Estimated by a model fitted to DFT

Within surrogate hybrid DFT (HSE06), a defect pair of a lanthanum-for-aluminum substitution and a vacancy on the aluminum sublattice in wurtzite AlN is found to have a pairing energy (La_Al (q = 0) + V_Al (q = +1) ⇌ (La_Al–V_Al) (q = +1), positive = bound) of 1.17 eV.
Within estimated hybrid DFT (HSE06), a defect pair of an iron-for-aluminum substitution and a zirconium-for-aluminum substitution in α-Al2O3 is found to have a pairing energy (Fermi energy at mid-gap, positive = bound) of 0.82 eV.
A defect pair of an oxygen-for-germanium substitution and a tin-for-germanium substitution in zinc-blende SiGe (modeled as an ordered alloy) was studied in surrogate hybrid DFT (HSE06), where its pairing energy (Fermi energy at the conduction band edge, positive = bound) equals 0.43 eV.
Within estimated hybrid DFT (HSE06), I on O's site next to Ta on Hf's site in monoclinic HfO2 (P21/c) is found to have a pairing energy (neutral pair from neutral constituents, positive = bound) of 1.15 eV.
A defect pair of an arsenic-for-indium substitution and a vacancy on the indium sublattice in bixbyite In2O3 was studied in ML-hybrid DFT (HSE06), where its pairing energy (As_In (q = +2) + V_In (q = 0) ⇌ (As_In–V_In) (q = +2), positive = bound) equals 1.14 eV.
Within ML-hybrid DFT (HSE06), a defect pair of a cadmium-for-gallium substitution and an interstitial lithium atom in monoclinic Ga2O3 is found to have a pairing energy (Cd_Ga (q = 0) + Li_i (q = +1) ⇌ (Cd_Ga–Li_i) (q = +1), positive = bound) of 0.25 eV.
A defect pair of a substitutional oxygen dopant and a substitutional sulfur dopant in diamond cubic Si was studied in surrogate hybrid DFT (HSE06), where its pairing energy (O_Si (q = +1) + S_Si (q = +1) ⇌ (O_Si–S_Si) (q = +2), positive = bound) equals 2.55 eV.